Estimated by a model fitted to DFT

According to ML-estimated r²SCAN+rVV10, the orthorhombic Sr2Sn (001)/tetragonal ZnGeAs2 (110) interface has an ideal work of separation (W_sep) of 1.3 J m⁻². According to ML-estimated r²SCAN+rVV10, the cubic Ni (111)/rhombohedral CsGeI3 (11-20) interface (remark: this method failed a lab check: work of separation) has an ideal work of separation (W_sep) of 1.3 J m⁻².